Sn5MoRh6 (Immm, #71)
functional: ML-r²SCAN
mean sound speed: 2.85 km/s

Zn2TiVO6 (R3, #146)
functional: ML-r2SCAN+U and HSE06
reflectance below the gap: 0.158

Rh2WO6 (P42/mnm, #136)
functional: ML-r²SCAN
predicted least direct gap with spin-orbit coupling: 0.32 eV